Ti4As3 (C2/m), neutral As vacancy, As-rich
functional: ML-r2SCAN
E_f: 3.77 eV

Ca8Y (I4/mmm), neutral Y vacancy (VY), under yttrium-rich conditions
functional: ML-r2SCAN
E_f: 0.97 eV

Mg2SeO (C2/m), neutral Se vacancy (VSe), under selenium-rich conditions
functional: ML-r2SCAN+rVV10
E_f: 4.60 eV

RaGe2P2 (P42mc), neutral Ra vacancy, Ra-rich
functional: ML-r2SCAN
E_f: 4.17 eV

In5As3Te3 (Cm), neutral In vacancy (VIn), under indium-rich conditions
functional: ML-r2SCAN+rVV10
E_f: 2.55 eV

K2Sr2Mg3Ga4O12 (Fmm2), neutral O vacancy (VO), under oxygen-rich conditions
functional: ML-r2SCAN
E_f: 4.37 eV

Sr2Ac4Tm2Mn2S13 (C2/c), neutral Ac vacancy (VAc), under actinium-rich conditions
functional: ML-r2SCAN
E_f: 7.73 eV

CaZrSiO5 (P-1), neutral Si vacancy (VSi), under silicon-rich conditions
functional: ML-r2SCAN
E_f: 13.17 eV

magnesium chromate (Cmcm), neutral Mg vacancy (VMg), under magnesium-rich conditions
functional: ML-r2SCAN+U
E_f: 9.91 eV

CaMgZnF6 (P-31c), neutral Mg vacancy (VMg), under magnesium-rich conditions
functional: ML-r2SCAN
E_f: 13.04 eV

Na2AuO (Cmcm), neutral Na vacancy (VNa), under sodium-rich conditions
functional: ML-r2SCAN
E_f: 1.93 eV

Te17Pd12 (I-43m), neutral Pd vacancy (VPd), under palladium-rich conditions
functional: ML-r2SCAN
E_f: 1.01 eV